Machine-learning estimates for real and hypothetical materials (not calculations).

Crystal, Symmetry, Functional, Mean phonon frequency [cm-1]
Ca1 O8 Si3 Zn1, P-1, ML-DFT-r2SCAN, 484
Li3 S8 Sc3 Zr1, R-3m, ML-DFT-r2SCAN, 220
Bi1 Pd1 Y1, F-43m, ML-DFT-r2SCAN, 116
Sr4Sc2AlSb3O15, Pnma, ML-DFT-r2SCAN, 332